Surrogate-model predictions

hafnium germanate (001) (scheelite structure) with an AgMg(110) overlayer by surrogate r2SCAN+rVV10 (remark: this method failed a lab check: a work of adhesion's change between two substrates) → work of separation 1.5 J m⁻²
zirconium silicon selenide (001) on Cu<sub>3</sub>Au(100) by surrogate r2SCAN+rVV10 → work of separation 1.5 J m⁻²
Pnma TiB(101) on P63/mmc Zr(0001) by surrogate r2SCAN+rVV10 → work of separation 4.7 J m⁻²
Fm-3m CaSe(100) on P4/nmm LaSF(101) by surrogate r2SCAN+rVV10 → work of separation 0.9 J m⁻²
platinum diselenide (0001) on rubidium hexachlorotellurate (111) by surrogate r2SCAN+rVV10 (remark: this method failed a lab check: work of separation) → work of separation 0.3 J m⁻²
protactinium nitride (111) on sodium telluride (111) by surrogate r2SCAN+rVV10 (remark: this method failed a lab check: work of separation) → work of separation 0.6 J m⁻²
Cmcm ScSi(001) on Pnma Ca2GeO4(010) by surrogate r2SCAN+rVV10 (remark: this method failed a lab check: work of separation) → work of separation 1.4 J m⁻²
monoclinic HZO(102) [ferroelectric hafnia (210)] on MgMoN<sub>2</sub>(0001) by surrogate r2SCAN+rVV10 → work of separation 2 J m⁻²